Machine-learning estimates, not calculations

Calculations on I41/amd Sn(100) on P-3m1 SnSe2(0001) with estimated r2SCAN+rVV10 (remark: this method failed a lab check: work of separation) yield a work of separation W<sub>sep</sub> of 0.43 J m-2.